HfZrZn2 in Cmce; ML-r2SCAN; plasma frequency: 2.39 eV
Ni2As5Pt5 in P-62m; ML-r2SCAN; plasma frequency: 4.13 eV
SrZrAu2 in Fm-3m; ML-r2SCAN; plasma frequency: 4.44 eV
Cs2K2Li3Br10 in I4/mmm; ML-r2SCAN+rVV10; plasma frequency: 1.75 eV
Al2NiFeO6 in P63mc; ML-r2SCAN+U; plasma frequency: 0.77 eV
V4As2P in Pbam; ML-r2SCAN; plasma frequency: 1.96 eV
BaYPd2Ga2 in P-3m1; ML-r2SCAN; plasma frequency: 4.38 eV
La2CoCuGe4 in Amm2; ML-r2SCAN; plasma frequency: 2.64 eV
Mg2Sc8AlZn2Ga3 in R-3m; ML-r2SCAN; plasma frequency: 2.28 eV
Sc3RhAl3Ge2 in P-62m; ML-r2SCAN; plasma frequency: 2.79 eV
O5RhBi2 in Pbam; ML-r2SCAN+rVV10; plasma frequency: 1.53 eV
Au2NbIn in Fm-3m; ML-r2SCAN; plasma frequency: 4.86 eV
Sr2NiGe6Mo3Pt3 in P-1; ML-r2SCAN; plasma frequency: 2.21 eV
RhIn5 in P-4m2; ML-r2SCAN; plasma frequency: 4.94 eV
Mg4Ag3Ga5 in P-1; ML-r2SCAN; plasma frequency: 5.54 eV
Ag5Pt2Sn in I4/mmm; ML-r2SCAN; plasma frequency: 6.10 eV
La6Zn5Au in Cmmm; ML-r2SCAN; plasma frequency: 3.35 eV
Ba4Cu3Ga in Pmm2; ML-r2SCAN; plasma frequency: 2.48 eV
ScTi2Sb in C222; ML-r2SCAN; plasma frequency: 2.05 eV
Sc2PtGa in P4/mmm; ML-r2SCAN; plasma frequency: 4.70 eV
Zr3Ru2Co in P4/mmm; ML-r2SCAN; plasma frequency: 4.05 eV
RaNb8O12 in R-3; ML-r2SCAN, from the Fermi surface; mean plasma frequency: 1.45 eV
NiTi4Bi in Pmm2; ML-r2SCAN; plasma frequency: 1.92 eV
Ba3Ag3Sb in C2/m; ML-r2SCAN; plasma frequency: 1.73 eV